Cs3 F7 Ni2 in I4/mmm / ML-DD-r2SCANH with spin-orbit coupling / excess of the least direct gap over the band gap by DD-r2SCANH 0.017 eV
magnesium indium selenide in I-4 / ML-DD-r2SCANH with spin-orbit coupling / excess of the least direct gap over the band gap by DD-r2SCANH 0.000 eV
Ca5 O4 Te1 in Cmmm / ML-DD-r2SCANH with spin-orbit coupling / excess of the least direct gap over the band gap by DD-r2SCANH 0.029 eV
Gd1 Nb2 O8 Ta1 in I-4m2 / ML-DD-r2SCANH with spin-orbit coupling / excess of the least direct gap over the band gap by DD-r2SCANH 0.129 eV
Al1 As1 Se1 Zn1 in Pca2₁ / ML-DD-r2SCANH with spin-orbit coupling / excess of the least direct gap over the band gap by DD-r2SCANH 0.000 eV
Co2 Ge1 Nb2 Te1 in P-4m2 / ML-DD-r2SCANH with spin-orbit coupling / excess of the least direct gap over the band gap by DD-r2SCANH 0.156 eV
Na3 O12 Sb1 Si3 Sn1 in Cc / ML-DD-r2SCANH with spin-orbit coupling / excess of the least direct gap over the band gap by DD-r2SCANH 0.027 eV
Mg2 Sc1 Si1 Te4 in I-42m / ML-DD-r2SCANH with spin-orbit coupling / excess of the least direct gap over the band gap by DD-r2SCANH 0.150 eV